| Compound | Method | Remark | n-type Schottky barrier [eV] |
|---|---|---|---|
| Pm-3m Fe4N(100) on I-42m Cu2ZnSiTe4(001) | ML-r²SCAN+rVV10 with HSE06 band edges | this method failed a lab check | 0.51 |
| tetragonal CoPt (100)/high-temperature BaGeO3 (001) | ML-r²SCAN+rVV10 with HSE06 band edges | this method failed a lab check | 0.97 |
| P4/mmm FePt(001) on P21/c La2SiO5(010) | ML-r²SCAN+rVV10 with HSE06 band edges | this method failed a lab check | 2.17 |
| cubic Mo3Ge (100)/rhombohedral BaGeF6 (11-20) | ML-r²SCAN+rVV10 with HSE06 band edges | this method failed a lab check | 1.49 |
| β-Co (100)/rhombohedral TlErS2 (0001) | ML-r²SCAN+rVV10 with HSE06 band edges | this method failed a lab check; 4f levels left out | 1.13 |
| orthorhombic HfSi2 (021)/tetragonal Sr3Ti2O7 (001), lattice match 2 | ML-r²SCAN+rVV10 with HSE06 band edges | this method failed a lab check | 0.13 |
| antifluorite Ir2P (110)/wurtzite-stannite Cu2CdSiS4 (010), lattice match 3 | ML-r²SCAN+rVV10 with HSE06 band edges | this method failed a lab check | 1.28 |
| face-centered cubic Al (111)/tetragonal ZnSnAs2 (110) | ML-r²SCAN+rVV10 with HSE06 band edges | this method failed a lab check | 0.13 |
| hexagonal LiPd (0001)/monoclinic ZnV2O6 (10-1) | ML-r²SCAN+rVV10 with HSE06 band edges | this method failed a lab check | 0.45 |
| P63/mmc Hf(0001) on P63/mmc InGaO3(11-20) | ML-r²SCAN+rVV10 with HSE06 band edges | this method failed a lab check | -0.26 |
| tetragonal Ta2Ni (110)/tetragonal Cu2CdSiTe4 (001) | ML-r²SCAN+rVV10 with HSE06 band edges | this method failed a lab check | 0.79 |
| cubic Cu3Au (100)/monoclinic PbTi3O7 (100), lattice match 3 | ML-r²SCAN+rVV10 with HSE06 band edges | this method failed a lab check | 0.77 |
| rhombohedral Ni3Se2 (01-12)/monoclinic V2O5 (001) | ML-r²SCAN+rVV10 with HSE06 band edges | this method failed a lab check | 0.32 |
| face-centered cubic Al (100)/hexagonal MnTe (11-20) | ML-r²SCAN+rVV10 with HSE06 band edges | this method failed a lab check | 0.61 |
| fcc Cu (100)/cubic KZnF3 (100), lattice match 2 | ML-r²SCAN+rVV10 with HSE06 band edges | this method failed a lab check | 2.60 |
| monoclinic NbSb2 (001)/orthorhombic CsCuO (110) | ML-r²SCAN+rVV10 with HSE06 band edges | this method failed a lab check | 1.10 |